Within ML-r2SCAN, the intermetallic Ca4GaBi(001) surface (C2/c, No. 15) is found to have a surface energy per unit area of 0.6 J/m2.
Within ML-r2SCAN, the (110) surface of V2SbS (Pnma) is found to have a surface energy per unit area of 1.0 J/m2.
Cadmium incorporated on the tungsten sublattice in WS2 (tungsten disulfide) (P6_3/mmc, No. 194) (in the growth environment that most promotes this defect) was studied in ML-r2SCAN+rVV10 with HSE06 band edges (remark: further charges may be stable), where its defect formation energy E^f for a mid-gap Fermi level equals 3.6 eV.
The (02-27) surface of AlTa3(PO4)6 (R3) was studied in ML-r2SCAN, where its surface energy per unit area equals 1.2 J/m2.